A fitted model's guesses for possibly hypothetical materials (not first-principles results).

* GdH3INCl2 (P-1): ML-r2SCAN+rVV10 shifted to the HSE06 gap 589 nm absorption coefficient due to k-conserving transitions 0.0 per μm
* Ag2GeS3 (Imm2): ML-r2SCAN shifted to the HSE06 gap 589 nm absorption coefficient due to k-conserving transitions 9.9 per μm
* BaB4S7 (Pmn21): ML-r2SCAN+rVV10 shifted to the HSE06 gap 589 nm absorption coefficient due to k-conserving transitions 0.0 per μm
* NiH10C13N2O3 (C2): ML-r2SCAN+rVV10 shifted to the HSE06 gap 589 nm absorption coefficient due to k-conserving transitions 0.0 per μm
* C2H8INS (P21/c): ML-r2SCAN+rVV10 shifted to the HSE06 gap 589 nm absorption coefficient due to k-conserving transitions 0.0 per μm
* NaBaPoF (P4/nmm): ML-r2SCAN+rVV10 shifted to the HSE06 gap 589 nm absorption coefficient due to k-conserving transitions 0.0 per μm
* RhPTe (Pca21): ML-r2SCAN shifted to the HSE06 gap 589 nm absorption coefficient due to k-conserving transitions 20.8 per μm
* CrAcO3 (Pnma): ML-r2SCAN+U shifted to the HSE06 gap 589 nm absorption coefficient due to k-conserving transitions 0.0 per μm
* GaKTe2O8 (P42/m): ML-r2SCAN shifted to the HSE06 gap 589 nm absorption coefficient due to k-conserving transitions 0.0 per μm
* GaOF (Pmn21): ML-r2SCAN shifted to the HSE06 gap with spin–orbit coupling 589 nm absorption coefficient due to k-conserving transitions 0.0 per μm
* Ti5Sc11O24 (P6422): ML-r2SCAN+U shifted to the HSE06 gap 589 nm absorption coefficient due to k-conserving transitions 2.4 per μm
* Ga2V11Na9O31 (C2/c): ML-r2SCAN+U shifted to the HSE06 gap 589 nm absorption coefficient due to k-conserving transitions 0.0 per μm
* Ba8Pr3YSb4Se24 (P31): ML-r2SCAN shifted to the HSE06 gap 589 nm absorption coefficient due to k-conserving transitions 3.6 per μm
* NiCrF4 (Pmn21): ML-r2SCAN+U shifted to the HSE06 gap 589 nm absorption coefficient due to k-conserving transitions 0.0 per μm
* C8H20F6Ag4O6PRh2 (P-1): ML-r2SCAN+rVV10 shifted to the HSE06 gap 589 nm absorption coefficient due to k-conserving transitions 0.0 per μm
* RbLi6TaO6 (R-3m): ML-r2SCAN shifted to the HSE06 gap 589 nm absorption coefficient due to k-conserving transitions 0.0 per μm
* V2TlRbBr8 (R-3): ML-r2SCAN+U+rVV10 shifted to the HSE06 gap 589 nm absorption coefficient due to k-conserving transitions 0.0 per μm
* Ga9RbO14 (P-1): ML-r2SCAN shifted to the HSE06 gap 589 nm absorption coefficient due to k-conserving transitions 0.0 per μm
* Sr3SiSe4 (Pnma): ML-r2SCAN shifted to the HSE06 gap 589 nm absorption coefficient due to k-conserving transitions 0.4 per μm
* ThK2Rb2S4 (C2/m): ML-r2SCAN+rVV10 shifted to the HSE06 gap 589 nm absorption coefficient due to k-conserving transitions 0.0 per μm
* BeK2Po2 (Ibam): ML-r2SCAN+rVV10 shifted to the HSE06 gap 589 nm absorption coefficient due to k-conserving transitions 0.0 per μm
* Gd2ZnSe2O14Te2 (P-1): ML-r2SCAN shifted to the HSE06 gap 589 nm absorption coefficient due to k-conserving transitions 0.0 per μm
* Ca4NaCsSiAs2 (P2/m): ML-r2SCAN+rVV10 shifted to the HSE06 gap 589 nm absorption coefficient due to k-conserving transitions 14.4 per μm
* YLaS2F2 (P4mm): ML-r2SCAN shifted to the HSE06 gap 589 nm absorption coefficient due to k-conserving transitions 0.0 per μm